Estimated by a model fitted to DFT

formula & functional & remark & interfacial work of separation [J/m2] \\
\hline
hexagonal Dy(0001)/W(111) (Pm-3n) interface & ML-estimated r2SCAN+rVV10 & - & 4.2 \\
tetragonal HgCdTe$_{2}$(001) [zincblende (100)]/orthorhombic PbCl$_{2}$(100) interface & ML-estimated r2SCAN+rVV10 & - & 0.2 \\
cubic V(110)/rhombohedral NaRhO$_{2}$(10-14) interface & ML-estimated r2SCAN+rVV10 & this method failed a lab check: work of separation & 3.7 \\
P21/c ZrO2(110) on R-3m Sb2Te2Se(0001) & ML-estimated r2SCAN+rVV10 & - & 0.5 \\
tetragonal Ir$_{3}$Si(110)/TiO$_{2}$(112) (I4$_{1}$/amd) interface & ML-estimated r2SCAN+rVV10 & this method failed a lab check: work of separation & 2 \\
cubic TiPtGe(100)/cubic SrS(100) interface & ML-estimated r2SCAN+rVV10 & - & 1.4 \\
hexagonal Zr$_{2}$InN(0001)/cubic Ni$_{3}$Ge(110) interface & ML-estimated r2SCAN+rVV10 & - & 4.8 \\
C2/m TaSb2(001) on Pm-3m CsBr(110) & ML-estimated r2SCAN+rVV10 & this method failed a lab check: work of separation & 0.3 \\
P63/mmc PdTe(10-10) on I4/mcm KInTe2(110) & ML-estimated r2SCAN+rVV10 & this method failed a lab check: work of separation & 0.6 \\
rhombohedral CaCN$_{2}$(01-12)/cubic LiCl(100) interface & ML-estimated r2SCAN+rVV10 & - & 0.6 \\
trigonal PdTe$_{2}$(0001)/trigonal BaMg$_{2}$Bi$_{2}$(0001) interface & ML-estimated r2SCAN+rVV10 & this method failed a lab check: work of separation & 0.7 \\
Ru(0001) deposited on MnP-structured NiGe(111) & ML-estimated r2SCAN+rVV10 & this method has passed no lab check, and failed one on pairs that react & 3.9 \\